Machine-learned estimates follow: all values approximate what the named method would give, and none is a calculation or measurement. Some random noise has been added.

Method: estimated r2SCAN; property: relaxed work of separation; structure: the interface between W(110) and IrO2(100) (rutile structure) containing N at 0.92 monolayer coverage (remark: not checked against measurements); value: 2.54 J/m2.
System: Mg(0001) on rock salt-type TiN(001) with C at a dose of 5.1e14 cm^-2 where the two meet (remark: this method has passed no lab check, and failed one on pairs that react); functional: estimated r2SCAN+rVV10; work of adhesion (energy per area to part the interface into relaxed surfaces, leaving the impurity where the energy is lower): 1.06 J/m².
Note on the Au(001)/B-ended aluminium diboride-type NbB2(0001) interface after the addition of a sheet density of 7.0e14 F atoms per cm² (remark: this method has passed no lab check, and failed one on pairs that react): relaxed work of separation (impurity left on the energetically preferred surface) with estimated r2SCAN+rVV10 is 0.88 J/m2.
[estimated HSE06] The binding energy for the first-neighbour pair formed by a single Pt atom replacing Ge and the Ag_Ge substitutional defect in Ge (Fd-3m) (remark: all defects neutral) is 0.0 eV.
In this work, the relaxed separation work for W(110) on TaN-ended ε-Fe2N-type Ta2N(10-11) with C at 1/3 monolayer coverage trapped beneath the film (remark: not checked against measurements) at the estimated r2SCAN level is about 3.22 J/m2.
For a system consisting of an overlayer of RuAl(110) on orthorhombic perovskite-type SrHfO3(001) with O at 0.19 monolayer coverage at the buried interface (remark: this method failed a lab check: a work of adhesion's change between two substrates), the estimated r2SCAN+rVV10 relaxed interfacial work of separation is 1.5 J/m2.
